- CuGaSeS (space group I212121), Fe_Cu: ML-DFT-HSE06 (remark: further charges may be stable) trap level Et − Ev (+/0) 1.2 eV
- magnesium thioaluminate (space group Pnma), vanadium on the Mg site: ML-DFT-HSE06 (remark: further charges may be stable) trap level Et − Ev (+/0) 1.7 eV
- Ca6Sb2AsP (space group P21/c), Sb_P: ML-r2SCAN+rVV10 with HSE06 band edges (remark: further charges may be stable) trap level Et − Ev (+/0) 0.1 eV
- YGa(BO3)2 (space group R-3), interstitial Y: ML-r2SCAN with HSE06 band edges (remark: further charges may be stable) trap level Et − Ev (+/0) 5.6 eV